{"compound": "Ta3MoGa2C2", "space_group": "P3m1", "method": "ML-HSE06", "predicted bandgap energy [eV]": 0.00}
{"compound": "CsCu4Se3", "space_group": "#123", "method": "ML-r²SCAN", "Drude plasma frequency [eV]": 2.11}
{"compound": "δ-chromium", "system": "Ge at infinite dilution", "method": "ML-r²SCAN", "solution energy E_sol (elemental solute reference) [eV]": 0.07}
{"compound": "glassy Ti-Al-B (23 at.% Al and 17 at.% B, balance Ti)", "method": "ML-r²SCAN", "remark": "a learned potential made the glass; the modulus is about 15% above a fully relaxed glass's", "Young's modulus (Y) [GPa]": 135}
{"compound": "Rb2HgSnSe4", "space_group": "#121", "system": "(102) face", "method": "ML-r²SCAN", "E_vac − E_VBM [eV]": 4.71}
{"compound": "Se-As-Ga glass (18 at.% As and 14 at.% Ga, balance Se)", "method": "ML-r2SCAN+rVV10", "remark": "a learned potential made the glass", "density [g/cm3]": 4.48}
{"compound": "glassy Co-Ta-Nb (20 at.% Ta and 14 at.% Nb, balance Co)", "method": "ML-r²SCAN", "remark": "a learned potential made the glass", "energy of formation [eV atom⁻¹]": 0.05}
{"compound": "CsV2O4(IO3)3", "space_group": "#46", "system": "at T = 300 K", "method": "ML-r²SCAN", "κ_L (isotopically pure) [W/(m K)]": 1.33}
{"compound": "tetragonal platinum(II) sulfide (101) deposited on cubic potassium chloride (100)", "method": "ML-r2SCAN+rVV10 with HSE06 band edges", "valence band step from the substrate to the film [eV]": 3.02}
{"compound": "Rb2GeO3", "space_group": "#36", "system": "migration of the Rb vacancy, ion charge: 1, path: the easiest", "method": "ML-HSE06 on a learned potential's paths", "migration energy barrier [eV]": 0.33}
{"compound": "ThTaN3", "space_group": "#161", "method": "ML-r²SCAN", "remark": "without LO-TO splitting", "ω_max(Γ) [cm^-1]": 861}
{"compound": "UZr3C4", "space_group": "#8", "system": "neutral C vacancy (V_{C}), C-rich conditions", "method": "ML-r²SCAN", "defect formation enthalpy ΔH_f [eV]": 1.33}
{"compound": "In0.4375Al0.5625As0.8125P0.1875/In0.375Ga0.625As0.6875Sb0.3125, strained to InP (001)", "method": "ML-HSE06 + SOC", "remark": "this method failed a lab check", "valence band step from the second layer to the first layer [eV]": -0.70}
{"compound": "Ti2W3N5", "space_group": "#12", "method": "ML-r²SCAN", "bulk elastic modulus [GPa]": 344}
{"compound": "aluminum (111)/barium tungstate (101) (scheelite structure) interface", "method": "ML-r2SCAN+rVV10", "remark": "this method failed a lab check", "work of separation [J m-2]": 0.49}
{"compound": "La2CuSn6", "space_group": "#65", "method": "ML-r²SCAN", "predicted bandgap energy [eV]": 0.00}
{"compound": "6H-SiC (0001) with a LaIr5 overlayer", "method": "ML-r2SCAN with HSE06 band edges", "remark": "this method failed a lab check", "n-SBH [eV]": 1.11}
{"compound": "Ag2HgSiTe2Se2", "space_group": "C2", "system": "interstitial Na", "method": "an ML model of the study of a defect (r2SCAN+rVV10, against HSE06's band edges)", "remark": "further charges may be stable", "defect formation energy for a midgap Fermi level, minimized over the allowed atomic chemical potentials [eV]": 0.77}
{"compound": "GaSb0.875As0.125/In0.25Al0.75As0.375Sb0.625, strained to In0.1875Al0.8125Sb (001)", "method": "ML-HSE06 + SOC", "remark": "this method failed a lab check", "conduction band step from the first layer to the second layer [eV]": 0.56}
{"compound": "Ba0.5Pb0.5SnO3/SrHf0.25Ti0.75O3 on YInO3(001)", "method": "an ML model of a dielectric-dependent hybrid + SOC", "remark": "this method failed a lab check", "valence band step from the second layer to the first layer [eV]": 0.00}
{"compound": "Ca12La2HfSe8N6", "space_group": "#139", "method": "ML-r²SCAN", "m_e* [m_0]": 0.57}
{"compound": "YFe3GeP2O11", "space_group": "#5", "method": "ML-r2SCAN+U", "remark": "without LO-TO splitting", "ω_max(Γ) [cm^-1]": 1076}
{"compound": "β-Ga0.75Al1.25O3/β-Al1.25In0.5Ga0.25O3, strained to β-Al1.5Ga0.5O3 (−201)", "method": "an ML model of a dielectric-dependent hybrid + SOC", "remark": "this method failed a lab check", "conduction band step from the first layer to the second layer [eV]": -0.65}
{"compound": "Ti-Zn-O glass (cation ratio Ti:Zn = 82:18)", "method": "ML-r2SCAN+rVV10", "remark": "a learned potential made the glass", "energy of formation [eV atom⁻¹]": -3.08}